Surrogate-model predictions

Formula, Method, Remark, Work of separation [J/m²]
I4/mmm TiAl3(101) on P21/c LaVO4(001), ML-estimated r²SCAN+rVV10, this method failed a lab check: work of separation, 1.54
SrTl(110) [Pm-3m]/BaZrN2(001) [P4/nmm], ML-estimated r²SCAN+rVV10, this method failed a lab check: work of separation, 0.64
R-3m MgCN2(01-12) on Fdd2 Sr3As4(010), ML-estimated r²SCAN+rVV10, -, 0.43
YB4(001) [P4/mbm]/NiSi3P4(100) [I-42m], ML-estimated r²SCAN+rVV10, this method failed a lab check: work of separation, 2.62
Zr3O(11-23) [R-3c]/Al(110) [Fm-3m], ML-estimated r²SCAN+rVV10, -, 2.87
NbP(103) [I4_1md]/WB(001) [I4_1/amd], ML-estimated r²SCAN+rVV10, -, 2.71
I-42d CuInS2(101) on Fd-3m Ge(110), ML-estimated r²SCAN+rVV10, -, 1.24
LaMg2(111) [Fd-3m]/VTc(100) [Pm-3m], ML-estimated r²SCAN+rVV10, -, 3.21
rock salt-structured ZrN(110) covered by W(110), ML-estimated r²SCAN+rVV10, "this method has passed no lab check, and failed one on pairs that react", 4.1
CsCuO(110) [Cmcm]/BaNiF6(11-20) [R-3m], ML-estimated r²SCAN+rVV10, -, 0.92
FeCo(110) [Pm-3m]/K2MgH4(001) [I4/mmm], ML-estimated r²SCAN+rVV10, this method failed a lab check: work of separation, 0.44
Nb5Si3(101) [I4/mcm]/In(101) [I4/mmm], ML-estimated r²SCAN+rVV10, -, 2.49